ML estimates for known or invented materials:

monolayer HfS2 on Nb(110); ML-r²SCAN+rVV10 with HSE06 band edges (remark: this method failed a lab check); Schottky barrier height for electrons: 0.44 eV